Estimates, from a fitted model

compound | ML-estimated formation enthalpy [eV/atom]
Cu2Rh2S2O11, -1.18
Yb5In24, -0.31
SbOsBr4Cl5, -0.61
GeMg3 (space group P42/mnm), -0.22
RhW4, 0.02
In7Ge3, -0.01
Ni0.84Cu0.16Co2S4, -0.52
Na2Ge6O13, -2.02
Eu2Cu2O5, -2.25
ordered Al0.5In0.5, 0.02
Mn4N3, -0.41
cesium tetraiodozincate (Cs2ZnI4), -1.40
GdO2, -3.28
Zn3Si5, 0.01
RbEuAsO4, -2.46
MgH2SeO5, -1.51
Nb3.93Ge0.07, -0.05
RhB15, -0.12
K4SmGaSe7Pt2, -1.16
LiBrF4, -1.67
Yb4Zr3O12, -3.79
Co2Li, 0.02
Ca2H3I (space group P-3m1), -0.95
SrH2O2 (space group P21/c), -2.01
Cl6HfK2, -2.27
niobium diphosphide (NbP2), -0.77
BeTeO4, -1.75
Ag3Ge, 0.03
Mn2P6, -0.35
Co0.92O0.6Cl0.4, -1.11
NdP0.8As0.2O4, -3.25
Sb2O2, -1.20